formula  functional  interface energy [J/m²]
VNi₂Ga deposited on In₂AsP(001)  ML-r²SCAN  0.40